Note that the room-temperature ML-estimated static dielectric constant of Tc2Zn3Ta4Ca2O19 is 19.1.
Note that the room-temperature ML-estimated bulk modulus of Fe2.53Ni0.47P is 158 gigapascals.